Output of a DFT surrogate for possibly hypothetical materials (not first-principles results)

With ML-r2SCAN+rVV10 with HSE06 band edges, we obtain for bixbyite Dy2O3(110) contacted by face-centered cubic Al(111) (remark: this method failed a lab check; 4f levels left out) a φBn of 1.19 eV. Calculations on InSi13Ge2As6 (R3) with ML-r2SCAN+rVV10 yield a shear modulus of elasticity of 25.9 GPa.